Every entry in this file is a machine-learned estimate of what the listed functional would return, not a calculated or measured result. Some random noise has been added.

Within surrogate r2SCAN, the interfacial segregation energy for an extra W atom between lattice sites at the junction of Sc5Si3 and SiGe(001) (remark: an idealized interface) comes to about -1.64 eV.
This section concerns Ni(111) on tetragonal zirconia-type ZrO2(001) with Ti at a coverage of 0.67 ML where the two meet (remark: not checked against measurements), whose work of separation (relaxed, with the impurity staying on whichever surface gives the lower energy) in surrogate r2SCAN is 2.4 J/m².
Entry for Bi at a site normally held by Cu immediately neighbouring the O vacancy in Cu2O: surrogate HSE06 neutral-pair binding energy = about 1.9 eV.
The surrogate HSE06 value of the binding energy of the added interstitial for the Ru interstitial added to a single SeV defect in Si (remark: all defects neutral) is 3.46 eV.
If you need the interfacial segregation energy for an interstitial Co atom at the boundary between Si(110) and a film of PdSi (MnP type) (remark: an idealized interface), surrogate r2SCAN gives -1.7 eV.
Surrogate r2SCAN+rVV10 work of separation after relaxation for the Sb(0001)/TaSi2(10-11) (C40 structure) boundary decorated with an amount of C equivalent to 1.90 ML (remark: this method has passed no lab check, and failed one on pairs that react): 0.6 J/m².
For Bi(0001) on Pd2Si(0001) (Fe2P structure) with F at an areal density of 11.8 nm^-2 where the two meet (remark: this method has passed no lab check, and failed one on pairs that react), we find the surrogate r2SCAN+rVV10 interfacial work of separation (both surfaces relaxed, impurity retained by the one that binds it more strongly) to be 0.4 J/m².
This section concerns the Cu/Si(110) heterointerface hosting a substitutional Se atom (remark: an idealized interface), whose segregation energy (best interface site versus semiconductor bulk, negative values favour pile-up) in surrogate r2SCAN is -1.6 eV.
In the surrogate r2SCAN description of TiO2(110) (rutile structure) covered first with 13.1 atoms/nm² of O and then with Ga(010) (remark: not checked against measurements), the relaxed separation work (lower of the values for leaving the impurity on the film or on the substrate) is 1.59 J/m².
The entry for an extra Ru atom between lattice sites trapped by a vacancy whose nearest neighbours include one Zn in Ge (Fd-3m) records the surrogate HSE06 interstitial detachment energy (cost of moving the added interstitial far from the cluster, all species neutral) as 3.5 eV.
We consider an interstitial S atom at the plane of contact between amorphous Y2O3 and SiGe(001) (remark: an idealized interface; a learned potential made the glass), for which the surrogate r2SCAN energy of segregation (dopant at the optimal interface site minus dopant in the semiconductor) is -2.7 eV.
The entry for the Mn_Si substitutional defect adjacent to Cu on the Si sublattice in HfSiO4 records the surrogate HSE06 binding energy (energy released when two neutral defects form a neutral pair) as 1.0 eV.
The surrogate r2SCAN+rVV10 number for the work of separation after relaxation of TaN(10-10) (tungsten carbide structure) coated with TiN(001), with Cl at a dose of 1.2e15 cm^-2 at the boundary (remark: this method has passed no lab check, and failed one on pairs that react) is about 2.1 J/m².
Result for the Au(111)/Co-ended CoSi(111) (FeSi structure) junction incorporating 7.0e14 atoms/cm² of S (remark: not checked against measurements), surrogate r2SCAN level, interfacial work of separation (both surfaces relaxed, impurity retained by the one that binds it more strongly): about 0.3 J/m².
Within the surrogate r2SCAN+rVV10 approximation, the relaxed work of adhesion for a layer of Rh(001) on a substrate of corundum-type Al2O3(0001) with H at 0.13 monolayer coverage sandwiched between them (remark: this method failed a lab check: a work of adhesion's change between two substrates) takes the value 1.5 J/m².
If you need the binding energy (neutral pair relative to its separate neutral parts, positive if bound) for the 1NN complex of one In atom in place of a host Mo atom with Si at a site normally held by S in monolayer MoS2, surrogate HSE06 gives 1.0 eV.
